Calculated results with some random noise added

formula  case  method  remark  position of the +5/+3 level above the VBM [eV]
polar orthorhombic HfO2  Ta in place of one Hf atom beside a C atom occupying an O site  approximate HSE06  the host may rearrange around C_O–Ta_Hf(+5)  2.62